# A fitted model's guesses for materials that may not exist

Sc2CuSi (space group I41md) by ML-r2SCAN+rVV10 → shear modulus 53 GPa
SrAgB9O15 (space group P1) by ML-r²SCAN → shear modulus 26 GPa
Ag2In2Au4Ca3 (space group No. 164) by ML-r²SCAN → shear modulus 17 GPa
PbCdHgZr5B8 (space group No. 156) by ML-r²SCAN → shear modulus 86 GPa
Sr2CoAsN (space group P4/mmm) by ML-r²SCAN → shear modulus 43 GPa
Ba6MgSi (space group I-42m) by ML-r²SCAN → shear modulus 7 GPa
Sr2SbPO7 (space group P3) by ML-r²SCAN → shear modulus 39 GPa
Rh2IrBiZr2YBa (space group No. 99) by ML-r²SCAN → shear modulus 33 GPa
RuBa3N3 (space group No. 176) by ML-r²SCAN → shear modulus 24 GPa
NaNO2·3H2O (space group P-1) by ML-r2SCAN+rVV10 → shear modulus 8 GPa
AgRhS2O8 (space group No. 12) by ML-r²SCAN → shear modulus 28 GPa
C13H10O4S2 (space group No. 11) by ML-r2SCAN+rVV10 → shear modulus 6 GPa